Calculated results with some random noise added

[approximate HSE06] alpha-quartz SiO2 in P3221, nearest-neighbour pair of N substituting for O and Ga on the Si sublattice: fixed-charge binding energy (q = -1) = 0.23 eV